README: all listed values are machine-learned estimates of what the stated method would give and should not be cited as calculations or measurements. Some random noise has been added.

For Al2O3 (R-3c) with substitutional N on the O site sitting right next to N occupying one O site, the pair binding strength (energy by which the neutral pair lies below its separate neutral constituents) expected from ML-HSE06 is -0.9 eV.
According to ML-r2SCAN, the relaxed work of adhesion for the Os(0001)/Ta2C(01-12) (anti-CdI2 structure) junction incorporating 11.0 Cl atoms per square nanometre (remark: not checked against measurements) equals 0.5 J/m2.
The defect binding energy (pair and separate parts all uncharged, positive means bound) obtained with ML-HSE06 for B at a site normally held by Si as a nearest neighbour of the Mo_Si substitutional defect in silicon is about 0.8 eV.
For the first-neighbour pair formed by the Fe_Zn substitutional defect and interstitial S in wurtzite ZnO, the ML-HSE06 pairing energy (isolated neutral defects minus neutral pair, positive if bound) is 2.72 eV.
Density functional theory with ML-HSE06 puts the pair binding energy (energy of the isolated neutral defects minus that of the neutral pair) for W at a site normally held by Si with Au at an interstitial site as its nearest neighbour in silicon at about 3.05 eV.
What does ML-HSE06 give for the neutral binding energy (referenced to the two isolated neutral defects, positive if pairing is favoured) of the Sb-on-Zn substitution as a nearest neighbour of the Mg_Zn substitutional defect in ZnSe (F-43m)? 1.3 eV.
Q: What is the ML-HSE06 incremental interstitial binding energy for a single CV defect in germanium after capturing an interstitial H atom (remark: all defects neutral)? A: about 3.5 eV.
Based on ML-HSE06, the binding energy (cost of moving the two defects far apart, all species neutral) for F at a site normally held by Si in the first coordination shell of the Sc-on-Si substitution in SiGe (F-43m) is estimated at 2.25 eV.
Result for an interstitial Hf atom at an interface site in the Au (fcc)/Ge(111) stack (remark: an idealized interface), ML-r2SCAN level, interface segregation energy: about -2.4 eV.
For the binding energy (separated minus paired, all defects neutral) for P substituting for Ti adjacent to an extra C atom between lattice sites in rutile TiO2, the ML-HSE06 value is about 3.25 eV.
